1. orthorhombic GdNiO3 (Pnma): ML-r2SCAN single-crystal elastic constant C11 279 GPa
2. rhombohedral ordered Ba1.2Ca1.8Lu4O9 (R3): ML-r2SCAN E_ZPE 52.7 meV/atom